Machine-learning estimates, not calculations

[ML-predicted r²SCAN+rVV10] tetragonal CuAu(110) on top of C54 RuAl2(001) (remark: this method failed a lab check: work of separation): separation work = 3.04 J m⁻²
[ML-predicted r²SCAN+rVV10] Im-3m W(111) on F-43m BeTe(100) (remark: this method failed a lab check: work of separation): separation work = 2.77 J m⁻²
[ML-predicted r²SCAN+rVV10] Fm-3m ScS(100) on P63/mmc Ru(10-10): separation work = 2.79 J m⁻²
[ML-predicted r²SCAN+rVV10] Al-terminated 211 MAX-type Ta2AlC(0001)–rhodium(111) interface (remark: this method has passed no lab check, and failed one on pairs that react): ideal work of separation (W_sep) = 5.15 J m⁻²
[ML-predicted r²SCAN+rVV10] Fm-3m ScSe(100) on Fm-3m CaO(100) (remark: this method failed a lab check: work of separation): separation work = 0.54 J m⁻²
[ML-predicted r²SCAN+rVV10] cubic cesium lead bromide (100) on top of tetragonal BaHfN2(001): separation work = 0.79 J m⁻²
[ML-predicted r²SCAN+rVV10] hexagonal SrP(10-10) on top of orthorhombic Sr2SnS4(010): separation work = 0.98 J m⁻²
[ML-predicted r²SCAN+rVV10] orthorhombic vanadium monoboride (111) on top of hexagonal tantalum disulfide (0001): separation work = 1.56 J m⁻²
[ML-predicted r²SCAN+rVV10] body-centered cubic tantalum(111) on top of cubic boron phosphide (110) (remark: this method failed a lab check: work of separation): separation work = 3.27 J m⁻²
[ML-predicted r²SCAN+rVV10] antifluorite-type lithium oxide (110)–potassium(110) interface (remark: this method failed a lab check: a work of adhesion's change between two substrates): ideal work of separation (W_sep) = 0.37 J m⁻²
[ML-predicted r²SCAN+rVV10] silica(111) (α-cristobalite type)–cerium(001) interface (remark: this method failed a lab check: a work of adhesion's change between two substrates): ideal work of separation (W_sep) = 1.7 J m⁻²
[ML-predicted r²SCAN+rVV10] tetragonal Ba2Nb5O9(001) on top of tetragonal AlGaAs2(100) [zincblende (110)] (remark: this method failed a lab check: work of separation): separation work = 0.88 J m⁻²
[ML-predicted r²SCAN+rVV10] P42/mnm TaO2(110) on Pnma PtSi(101): separation work = 1.53 J m⁻²
[ML-predicted r²SCAN+rVV10] cubic cesium hexafluorogermanate (111) on top of cubic calcium telluride (100): separation work = 0.16 J m⁻²
[ML-predicted r²SCAN+rVV10] cubic titanium carbide (100) on top of hexagonal hafnium(10-10): separation work = 3.85 J m⁻²
[ML-predicted r²SCAN+rVV10] D03 LaMg3(110) on top of hexagonal Ti2AlC(0001): separation work = 2.68 J m⁻²